Estimated by a model fitted to DFT

Within ML-estimated HSE06, Fe on Zr's site next to Ge on Hf's site in HfZrO4 (space group Pc) (an ordered alloy) is found to have a charge-conserving binding energy for Fe_Zr(-2) + Ge_Hf(-2) → Fe_Zr–Ge_Hf(-4) of -0.3 eV. Within ML-estimated HSE06, F on N's site next to Na on Ga's site in wurtzite GaN is found to have an energy lowering upon pairing, F_N(+2) + Na_Ga(-2) → F_N–Na_Ga(0) of 2.99 eV. Al on In's site next to interstitial H in bixbyite In2O3 was studied in ML-estimated HSE06, where its energy released by the reaction Al_In(0) + H_i(+1) → Al_In–H_i(+1) equals 0.23 eV. An O vacancy beside substitutional Be on the Hf sublattice in monoclinic HfO2 (space group P21/c) was studied in estimated HSE06, where its E_B (neutral) equals 7.14 eV.